Estimated by a model fitted to DFT

Q: What does ML-r2SCAN+rVV10 give for the potassium(100) (Im$\bar{3}$m)/FeNi$_3$(100) (Pm$\bar{3}$m) interface?
A: The interfacial work of separation is 1.1 J/m².

Task: estimate the ML-r2SCAN+rVV10 result for the Nb$_3$B$_4$(101) (Immm)/silver(100) (Fm$\bar{3}$m) interface.
Answer: interfacial work of separation 2.44 J/m²

Q: What does ML-r2SCAN+rVV10 give for an iron(110) coating on titanium disilicide (010) (C54 type) (remark: this method has passed no lab check, and failed one on pairs that react)?
A: The interfacial work of separation is 4.05 J/m².

Task: estimate the ML-r2SCAN+rVV10 result for the calcium(110) (Fm$\bar{3}$m)/molybdenum diselenide (0001) (P6$_3$/mmc) interface (remark: this method failed a lab check: work of separation).
Answer: interfacial work of separation 1.01 J/m²

Q: What does ML-r2SCAN+rVV10 give for the cobalt(0001) (P6$_3$/mmc)/calcium dialuminate (100) (C2/c) interface (remark: this method failed a lab check: work of separation)?
A: The interfacial work of separation is 0.78 J/m².

Task: estimate the ML-r2SCAN+rVV10 result for the bismuth iridate (100) (Fd$\bar{3}$m)/HfSiS(001) (P4/nmm) interface.
Answer: interfacial work of separation 1.15 J/m²

Task: estimate the ML-r2SCAN+rVV10 result for the zinc oxide (0001)B (P6$_3$mc)/boron arsenide (111)A (F$\bar{4}$3m) interface.
Answer: interfacial work of separation 3.35 J/m²

Task: estimate the ML-r2SCAN+rVV10 result for the lithium(111) (Im$\bar{3}$m)/VTc(111) (Pm$\bar{3}$m) interface.
Answer: interfacial work of separation 2.65 J/m²

Task: estimate the ML-r2SCAN+rVV10 result for the Pd$_7$Se$_4$(010) (P2$_1$2$_1$2)/dicalcium silicide (001) (Pnma) interface (remark: this method failed a lab check: work of separation).
Answer: interfacial work of separation 2.22 J/m²

Task: estimate the ML-r2SCAN+rVV10 result for R-3c LaAlO3(10-14) on Cc Cu2SiS3(010).
Answer: interfacial work of separation 1.31 J/m²

Q: What does ML-r2SCAN+rVV10 give for the titanium disilicide (021) (Cmcm)/PdHg(110) (P4/mmm) interface?
A: The interfacial work of separation is 2.23 J/m².

Task: estimate the ML-r2SCAN+rVV10 result for the tantalum(110) (Im$\bar{3}$m)/tantalum digermanide (10$\bar{1}$0) (P6$_2$22) interface.
Answer: interfacial work of separation 3.76 J/m²

Q: What does ML-r2SCAN+rVV10 give for P63/mmc MnBi(10-10) on Fddd Sc2Te3(001) (remark: this method failed a lab check: work of separation)?
A: The interfacial work of separation is 0.97 J/m².

Task: estimate the ML-r2SCAN+rVV10 result for the hafnium disulfide (0001) (P$\bar{3}$m1)/strontium nitride iodide (0001) (R$\bar{3}$m) interface.
Answer: interfacial work of separation 0.16 J/m²

Q: What does ML-r2SCAN+rVV10 give for the yttrium monosilicide (001) (Cmcm)/TiRu(110) (Pm$\bar{3}$m) interface?
A: The interfacial work of separation is 2.96 J/m².

Q: What does ML-r2SCAN+rVV10 give for the copper germanide (100) (Pmmn)/cesium hexafluorogermanate (111) (Fm$\bar{3}$m) interface (remark: this method failed a lab check: work of separation)?
A: The interfacial work of separation is 0.25 J/m².